# Neural-network predictions for materials that may not exist (not simulated directly)

We ran ML-r2SCAN on Ni8Cu4Pb [I4/mmm] and found that its density is 10.0 g/cm3.

We ran ML-r2SCAN on Pr3Ni3Sb3TePd [P63/mmc] and found that its electronic density of states N(EF) with SO coupling is 0.415 per eV per atom.

When CdRb2F8 [I422] is calculated with ML-r2SCAN, the total IR intensity is 1592 km/mol.

We ran ML-r2SCAN on Mn3In2NiSn4 [I4/mmm] and found that its absorptive part of the interband relative permittivity at 5 eV is 7.86.

We ran ML-r²SCAN+rVV10 on C20H14I4N6O6 [P63mc] and found that its splitting between the lowest and second-lowest conduction bands is 0.00 eV.

When CaNiAgSn2 [I-4m2] is calculated with ML-r2SCAN, the maximum ρλ over the transport axes is 14.1 ×10⁻¹⁶ Ω m².

We ran ML-r2SCAN on Au5Ag2Al2 [C2/m] and found that its minimum reflectance of the dip is 61.9 %.

We ran ML-r²SCAN+U on Bi4FeAl3O12 [R3c] and found that its VB1–VB2 splitting in the spin channel of the VBM is 0.003 eV.

We ran ML-r²SCAN+rVV10 with HSE06 band edges on the point defect Al(Zn) in ordered ZnS0.5Se0.5 [I-42d] (defect formation energy minimized over growth conditions) (remark: further charges may be stable) and found that its formation energy at the VBM for charge state -1 is 4.73 eV.

When Ag2AuInSe4 [I-42m] is calculated with ML-r2SCAN, the lowest volume plasmon energy Ep is 3.8 eV.

When Ge3As4O12 [I-43d] is calculated with ML-r2SCAN, the largest squared thickness coupling factor is 0.28 %.

When the point defect Va(O) (q = 0) in CaP2O6 [P212121] (under oxygen-rich conditions) is calculated with ML-r2SCAN, the net moment change is 0.01 μB.

We ran ML-r²SCAN+rVV10 on Cr6GePb2Se12 [I-4] and found that its predicted minimum vertical band gap in the presence of SOC is 0.61 eV.

We ran ML-r²SCAN shifted to the HSE06 gap on Ca2AlTaO6 [I4/mmm] and found that its optical anisotropy Δn (589 nm) is 0.0204.

When C12H14V2O [P21] is calculated with ML-r²SCAN + SOC, the valence-band spin-splitting energy is 0.08 meV.

When Na3ZrF7 [Cm] is calculated with ML-r2SCAN, the phonon cut-off frequency ν_max is 604 cm⁻¹.

When TlAgTeO3 [Iba2] is calculated with ML-r²SCAN+rVV10 and r²SCAN, the integrated intensity of the strongest infrared absorption band is 731 km/mol.

We ran ML-r2SCAN on BiPd2Si2 [I4/mmm] and found that its vibrational Helmholtz free energy at 1000 K is -416 meV atom⁻¹.

When Sr5Gd3Mn4W4O24 [P1] is calculated with ML-r²SCAN+U shifted to the HSE06 gap, the static refractive index n(0) is 2.24.

We ran ML-r2SCAN on Zr5InSn3 [P63/mcm] and found that its lightness in the CIE L*a*b* color space is 75.4.

When Ca2LaZn3Ir3 [F-43m] is calculated with ML-r2SCAN, the absorptive part of the interband relative permittivity at 3 eV is 12.4.

When Ni6InAs2 [P-62m] is calculated with ML-r2SCAN, the absorptive part of the interband relative permittivity at 3 eV is 10.3.

We ran ML-r2SCAN on PaCo2Al [Fm-3m] and found that its αs (opaque sample) is 47.2 %.

When BiVTe2 [P-1] is calculated with ML-r2SCAN, the logarithmic volume derivative of the magnetic moment is 0.51.

When La3BiTe3 [R-3] (temperature: 300 K) is calculated with ML-r²SCAN+rVV10, the Cv-weighted anharmonic phonon linewidth as % of frequency is 1.04.

When K2LiGaBr6 [P-3m1] is calculated with ML-r²SCAN + SOC, the α (VB spin splitting) is 0.0000 eV Å.

When GeV2Ga4 [P-6m2] is calculated with ML-r2SCAN, the resistivity–mean free path product along the best axis is 25.7 ×10⁻¹⁶ Ω m².

When CrMn2Pt [I4/mmm] is calculated with ML-r2SCAN, the magnetisation μ0M is 0.561 T.

When LiAc3Ti2O9 [P-3m1] is calculated with ML-r²SCAN+U, the hole effective mass mh* in the (001) plane is 1.79 m₀.

When Ga3CO2 [Immm] is calculated with ML-r2SCAN, the modulus of elasticity is 216 GPa.

When MgO2H2(0001) (P-3m1) grown on RbHoO2(0001) (R-3m) is calculated with ML-r²SCAN+rVV10, the minimum atom–atom distance between film and substrate is 2.65 Å.

We ran ML-r²SCAN with HSE06 band edges on the point defect H(i) in ZnAs2 [P43212] (defect formation energy minimized over growth conditions) (remark: further charges may be stable) and found that its formation energy at the VBM for charge state -1 is 3.00 eV.